Rough figures, taken from calculations and perturbed at random

crystal & symmetry & case & functional & remark & result \\
\hline
A-type La$_{2}$O$_{3}$ & - & oxygen divacancy & approximate HSE06 & - & (2+/3+) level relative to the valence band maximum 4.33 eV \\
2H-MoS$_{2}$ & P6$_{3}$/mmc & Ti substituting for Mo next to F substituting for S & approximate HSE06 & - & (-/0) level relative to the valence band maximum 0.13 eV \\
cubic Y$_{2}$O$_{3}$ & - & H interstitial next to Zr substituting for Y & approximate HSE06 & - & (0/2+) level's depth below the conduction band minimum 2.96 eV \\
monoclinic ZrO$_{2}$ & P2$_{1}$/c & O vacancy next to N substituting for O & approximate HSE06 & N_O–v_O(+6) may not be converged & complex binding energy ((N$_{O}$-V$_{O}$)$^{6+}$ from N$_{O}^{4+}$ + V$_{O}^{2+}$, positive if bound) -0.93 eV \\
InGaZnO4 & P2/m & Ta migration by the interstitial mechanism, ordered crystalline, charge +5 & approximate HSE06 & The r2SCAN search in the smaller supercell gave a path whose top lies 0.4 eV above this path's highest saddle in that same cell; In r2SCAN a form with the displaced host atom further from the guest, or the host further rearranged, lies up to 1.2 eV below the lowest compact form & migration energy barrier along the [0 1 0] direction 1.33 eV \\
monoclinic HfO$_{2}$ & - & Sc substituting for Hf next to F substituting for O & approximate HSE06 & - & (0/+) level relative to the valence band maximum 0.28 eV \\
Si & - & substitutional Se atom next to a substitutional Al atom & approximate HSE06 & - & (0/+) level relative to the valence band maximum 0.55 eV \\
N2 O1 Si2 & Cmc2$_{1}$ & migration of the Fe interstitial, orthorhombic, q=0, unpaired electrons: 2 & approximate r²SCAN & - & migration energy barrier along the [0 0 1] direction 0.52 eV \\
α-Al$_{2}$O$_{3}$ & - & Al vacancy next to N substituting for O & approximate HSE06 & N_O–v_Al(-4) may not be converged; N_O–v_Al can rearrange into a lower defect; v_Al can rearrange into a lower defect & complex binding energy (n-type limit, E$_{F}$ = E$_{c}$, positive if bound) -0.96 eV \\
Al1 N1 & - & Zr substituting for Al next to C substituting for N & approximate HSE06 & - & complex binding energy ((C$_{N}$-Zr$_{Al}$)$^{0}$ from C$_{N}^{-}$ + Zr$_{Al}^{+}$, positive if bound) 0.89 eV \\
As1 Ga1 & - & Te substituting for As next to an As antisite on the Ga site & approximate HSE06 & - & complex binding energy (E$_{F}$ = E$_{v}$ + E$_{g}$/2, positive if bound) -0.23 eV \\
β-Ga2O3 & C2/m & C on O's site next to In on Ga's site & approximate HSE06 & - & complex binding energy ((C$_{O}$-In$_{Ga}$)$^{0}$ from C$_{O}^{0}$ + In$_{Ga}^{0}$, positive if bound) 0.21 eV \\